These calculated values have been blurred a little, so none is exact.

The work of adhesion W_adh for rigid separation that approximate r²SCAN+rVV10 assigns to monolayer Sb2Te3 in contact with RuO2 (110) (remark: the sheet didn't stay whole) is 0.6 J m⁻².
The approximate r²SCAN+rVV10 result for the work of adhesion W_adh for rigid separation of monolayer GeSe in contact with Al (110) (remark: the sheet didn't stay whole) is about 1.25 J m⁻².
Within approximate r²SCAN, the work of adhesion Wad for rigid separation for largely disordered AgSr on an amorphous HfO2 substrate, with 4.5 interfacial O atoms per nm² (remark: a learned potential made the glass) comes to 3.41 J m⁻².
At the approximate r²SCAN+rVV10 level, the work of adhesion W_adh for rigid separation for monolayer MoS2 in contact with Pt (110) is about 2.2 J m⁻².
For monolayer ZrSe2 on Ga(010), the work of adhesion W_adh for rigid separation expected from approximate r²SCAN+rVV10 is about 0.91 J m⁻².
At the approximate r²SCAN level, the work of adhesion Wad for rigid separation for YZr on amorphous SiO2 (remark: a learned potential made the glass) is about 2.5 J m⁻².
Note on monolayer PdS2 in contact with Pt3Sn (111): work of adhesion W_adh for rigid separation with approximate r²SCAN+rVV10 is 1.4 J m⁻².
Applied to largely disordered BaW on an amorphous ZrO2 substrate, with 4.5 interfacial O atoms per nm² (remark: a learned potential made the glass), approximate r²SCAN gives the work of adhesion Wad for rigid separation as 2.43 J m⁻².
For a system consisting of PbZn on an amorphous Al2O3 substrate (remark: a learned potential made the glass), the approximate r²SCAN work of adhesion Wad for rigid separation is about 0.36 J m⁻².
The table lists the approximate r²SCAN+rVV10 work of adhesion W_adh for rigid separation for monolayer PdS2 in contact with NbN (100) (remark: the sheet didn't stay whole) as 3.21 J m⁻².
For reference, the approximate r²SCAN work of adhesion Wad for rigid separation for crystalline CuMo on an amorphous ZrO2 substrate (remark: a learned potential made the glass) is about 2.1 J m⁻².
For the work of adhesion Wad for rigid separation for crystalline Nb3WC4 on an amorphous ZrO2 substrate, with 7 interfacial O atoms per nm² (remark: a learned potential made the glass), the approximate r²SCAN value is about 2.64 J m⁻².
The work of adhesion W_adh for rigid separation obtained with approximate r²SCAN+rVV10 for monolayer MoSSe (Se side down) in contact with As (0001) is 0.4 J m⁻².
The work of adhesion W_adh for rigid separation obtained with approximate r²SCAN+rVV10 for monolayer antimonene in contact with Al (110) is 0.5 J m⁻².
In this work, the work of adhesion Wad for rigid separation for CaTi on an amorphous HfO2 substrate (remark: a learned potential made the glass) at the approximate r²SCAN level is 2.4 J m⁻².
